Surrogate-model predictions

Lu on Hf's site next to Sn on Hf's site in polar orthorhombic HfO2 was studied in estimated HSE06, where its binding energy of the pair in charge state -3 equals -0.18 eV.
Be at a Si site next to an extra, interstitial N atom in 3C-SiC was studied in estimated HSE06 (remark: shallow levels aren't counted), where its transition level above valence band (+1/0) equals 0.75 eV.
Interstitially diffusing Cd in charge state 0 in ZrO2 (tetragonal) was studied in surrogate HSE06, where its energy barrier for diffusion (excluding formation) equals 1.17 eV.
Interstitially diffusing Ta, q = 0 in ZnS (zinc-blende) was studied in ML-r2SCAN, where its diffusion barrier equals 1.16 eV.